compound & symmetry & system & functional & remark & result \\
\hline
PdFr2Sb4Se8 & Cm & (100) surface & ML-r2SCAN+rVV10 & - & E_surf 0.24 J/m2 \\
C15H18Cl2S2 & C2/c & vacant C site & ML-DFT-HSE06 & further charges may be stable & acceptor ionization energy (-/0) 3.38 eV \\
Sb6CoTe2 & P-62m & - & ML-r2SCAN+rVV10 & - & predicted band gap E_g 0.00 eV \\
crystalline ScTaC2/amorphous ZrO2, with 7 interfacial O atoms per nm² & - & - & ML-DFT-r2SCAN & a learned potential made the glass & unrelaxed work of separation 3.21 J/m2 \\
interface between Be(0001) and SrO(110) & - & - & ML-r2SCAN+rVV10 with HSE06 band edges & - & n-type barrier height 1.37 eV \\
ordered Cs0.25K0.75Te4 & P-42_1m & - & ML-DFT-r2SCAN & - & bulk modulus K 14.4 GPa \\
Er2SnSe & I41/amd & (001) surface & ML-DFT-r2SCAN & - & work function φ 3.88 eV \\
Sn3Ag8Al9Ba4 & P6/mmm & - & ML-DFT-r2SCAN & - & bare plasma frequency ω_pl 3.54 eV \\